Surrogate-model predictions

1. CuAl(11-2) grown on SrCuAs(10-10): surrogate r2SCAN+rVV10 (remark: this method failed a lab check: work of separation) ideal work of separation 1.65 J m-2